{"compound": "LiCaAs", "space_group": "#62", "system": "arsenic self-interstitial", "method": "ML-hybrid DFT (HSE06)", "remark": "further charges may be stable", "trap level Et − Ev (0/+) [eV]": 0.50}
{"compound": "BeZnS2", "space_group": "#115", "system": "sulfur-on-zinc antisite", "method": "ML-hybrid DFT (HSE06)", "remark": "further charges may be stable", "trap level Et − Ev (0/+) [eV]": 0.85}